{"formula": "CuTi2O2(AsO4)2", "sg": "Cmcm, #63", "xc": "ML-r2SCAN", "remark": "without LO-TO splitting", "highest optical phonon frequency at Γ [cm-1]": 983}
{"formula": "CdPt3O6", "sg": "Cmmm, #65", "xc": "ML-HSE06", "remark": "without LO-TO splitting", "highest optical phonon frequency at Γ [cm-1]": 742}
{"formula": "Li3Ti2V3O10", "sg": "P-1", "xc": "ML-r²SCAN+U", "remark": "without LO-TO splitting", "highest optical phonon frequency at Γ [cm-1]": 717}
{"formula": "Rb3Tl3PtO8", "sg": "R-3m, #166", "xc": "ML-r2SCAN", "remark": "without LO-TO splitting", "highest optical phonon frequency at Γ [cm-1]": 520}
{"formula": "Ba3CuO4", "sg": "R3c, #161", "xc": "ML-r2SCAN", "remark": "without LO-TO splitting", "highest optical phonon frequency at Γ [cm-1]": 511}
{"formula": "Nb3SbO10", "sg": "P4/n, #85", "xc": "ML-r²SCAN+rVV10", "remark": "without LO-TO splitting", "highest optical phonon frequency at Γ [cm-1]": 949}
{"formula": "RbNa2LiH4", "sg": "Cmcm, #63", "xc": "ML-r2SCAN", "remark": "without LO-TO splitting", "highest optical phonon frequency at Γ [cm-1]": 1213}
{"formula": "HgCe3O7", "sg": "Cc, #9", "xc": "ML-HSE06", "remark": "without LO-TO splitting", "highest optical phonon frequency at Γ [cm-1]": 658}
{"formula": "Mn2V2O7", "sg": "C2/m, #12", "xc": "ML-r2SCAN", "remark": "without LO-TO splitting", "highest optical phonon frequency at Γ [cm-1]": 902}
{"formula": "Rh3Sn", "sg": "Pm-3m, #221", "xc": "ML-r2SCAN", "remark": "without LO-TO splitting", "highest optical phonon frequency at Γ [cm-1]": 210}
{"formula": "CoPO4", "sg": "C222_1, #20", "xc": "ML-r²SCAN+U", "remark": "without LO-TO splitting", "highest optical phonon frequency at Γ [cm-1]": 1146}
{"formula": "Ta3Nb5Al2Sn5O30", "sg": "C2/c, #15", "xc": "ML-r2SCAN", "remark": "without LO-TO splitting", "highest optical phonon frequency at Γ [cm-1]": 928}